Q: What does ML-r²SCAN give for the (100) surface of Mo5Sb4 (space group I4/m, #87)?
A: The adsorption energy of H by r2SCAN is -0.23 eV.

Task: estimate the ML-r²SCAN+rVV10 with HSE06 band edges result for a film of hexagonal Ta3AlC2 (0001) on rhombohedral InF3 (11-20), fit 2 (remark: this method failed a lab check).
Answer: electron barrier 0.28 eV